Estimates for ideal, clean interfaces

Crystal, Method, Remark, Work of separation W_sep [J m⁻²]
TlBr(110)/LaTaO4(100) interface, ML-r2SCAN+rVV10, -, 0.9
ZrSi2(010)/MgSiN2(010) interface, ML-r2SCAN+rVV10, this method failed a lab check: work of separation, 2.85